Estimates, from a fitted model

For each compound: ML-estimated ionization energy [eV]; ML-estimated band gap [eV]
Mn0.05Mg0.95TiO3 (manganese magnesium titanium oxide) | 7.04, 3.3
Al0.05In0.95P (aluminum indium phosphide) | 5.78, 1.5
Sn2SeS | 4.91, 1.0
AuSrSF | 5.71, 2.2
BaCoSF | 3.96, 1.3
PdAsS3 | 6.13, 1.8
Cu1.79Li0.21SnS3 (copper lithium tin sulfide) (space group Cc) | 5.48, 1.0
BaAgSeF | 4.82, 2.5